Predictions of a model fitted to DFT for known or invented materials.

In0.125Ga0.875As0.5625P0.4375/ZnS0.8125Te0.1875 grown on AlAs0.9375P0.0625(001) was studied in ML-HSE06 + SOC (remark: this method failed a lab check), where its ΔEc (second layer relative to the first layer) equals 0.09 eV.
Within ML-HSE06 + SOC, GaAs/Zn0.625Cd0.375S0.375Se0.625 on GaAs(001) (remark: this method failed a lab check) is found to have a ΔEc (second layer relative to the first layer) of -0.21 eV.
In0.5Ga0.5P/In0.375Ga0.625As0.25P0.75 grown on GaAs(110) was studied in ML-HSE06 + SOC (remark: this method failed a lab check), where its ΔEc (second layer relative to the first layer) equals -0.08 eV.
Within ML-HSE06 + SOC, InAs0.75P0.25/In0.9375Al0.0625As0.625P0.375 on InP(001) (remark: this method failed a lab check) is found to have a ΔEc (second layer relative to the first layer) of 0.14 eV.
Si0.21875Ge0.78125/Si0.5Ge0.5 grown on Ge(001) was studied in ML-HSE06 + SOC (remark: this method failed a lab check), where its ΔEc (second layer relative to the first layer) equals -0.31 eV.
In0.0625Al0.0625Ga0.875Sb/In0.3125Ga0.6875As0.4375Sb0.5625 grown on GaSb(110) was studied in ML-HSE06 + SOC (remark: this method failed a lab check), where its ΔEc (second layer relative to the first layer) equals -0.57 eV.
Within ML-HSE06 + SOC, GaSb/In0.625Ga0.375As0.4375Sb0.5625 grown on AlSb(001) (remark: this method failed a lab check) is found to have a ΔEc (second layer relative to the first layer) of -0.49 eV.
Al0.375Ga0.625As/InP grown on AlAs(001) was studied in ML-HSE06 + SOC (remark: this method failed a lab check), where its ΔEc (second layer relative to the first layer) equals -0.45 eV.